Machine-learning estimates, not calculations

estimated HSE06 gives interstitially diffusing Cr with charge +3 in 4H-SiC a migration barrier of 3.03 eV.